Estimates for ideal, clean interfaces

Crystal & Method & Remark & Result \\
\hline
Nb₅Si₃(100)/ZnP₂(001) interface & ML-r2SCAN+rVV10 & this method failed a lab check: work of separation & work of separation (WoS) 2.32 J/m² \\
In₄Se₃(100)/LiF(100) interface & ML-r2SCAN+rVV10 & - & work of separation (WoS) 0.32 J/m² \\
TaBO₄(110)/Sr₂Si(100) interface & ML-r2SCAN+rVV10 & - & work of separation (WoS) 0.95 J/m² \\
Pt(111)/Pr₂O₂Se(011̄1) interface & ML-r2SCAN+rVV10 & this method failed a lab check: work of separation & work of separation (WoS) 1.74 J/m² \\
P63/mmc Pt2Si3(10-10) on I-42m Cu2CdSnS4(001) & ML-r2SCAN+rVV10 & this method failed a lab check: work of separation & work of separation (WoS) 0.84 J/m² \\
LaMg(100)/BaZnF₄(010) interface & ML-r2SCAN+rVV10 & this method failed a lab check: work of separation & work of separation (WoS) 0.61 J/m² \\
NbB₂(0001)/fcc Co(110) interface & ML-r2SCAN+rVV10 & - & work of separation (WoS) 4.68 J/m² \\
orthorhombic perovskite-structured LaInO₃(100) with a Ce(111) overlayer & ML-r2SCAN+rVV10 & this method failed a lab check: a work of adhesion's change between two substrates & interfacial cleavage energy 3.04 J/m² \\
FePt(001)/Sn(110) interface & ML-r2SCAN+rVV10 & - & work of separation (WoS) 2.96 J/m² \\
CoGe(100)/cubic CdSe(110) interface & ML-r2SCAN+rVV10 & this method failed a lab check: work of separation & work of separation (WoS) 1.01 J/m² \\
K₃OI(110)/InTaO₄(110) interface & ML-r2SCAN+rVV10 & - & work of separation (WoS) 0.76 J/m² \\
SrAg₅(0001)/TiW(111) [bcc (111)] interface & ML-r2SCAN+rVV10 & - & work of separation (WoS) 2.8 J/m² \\
bcc W(111)/RuB₂(100) interface & ML-r2SCAN+rVV10 & - & work of separation (WoS) 4.87 J/m² \\
P6/mmm YB2(11-20) on Fm-3m KH(110) & ML-r2SCAN+rVV10 & this method failed a lab check: work of separation & work of separation (WoS) 1.34 J/m² \\
InGaAs₂(112) [zincblende (110)]/ZnGa₂O₄(110) interface & ML-r2SCAN+rVV10 & - & work of separation (WoS) 1.17 J/m² \\
PrPt₂(100)/CoSi₂(110) interface & ML-r2SCAN+rVV10 & - & work of separation (WoS) 3.41 J/m² \\